{"formula": "GaAs0.6875Sb0.3125/Al0.4375Ga0.5625Sb on GaSb(001)", "xc": "ML-HSE06 with spin–orbit coupling", "remark": "this method failed a lab check", "valence band lineup (GaAs₀.₆₈₇₅Sb₀.₃₁₂₅ measured from Al₀.₄₃₇₅Ga₀.₅₆₂₅Sb) [eV]": 0.09}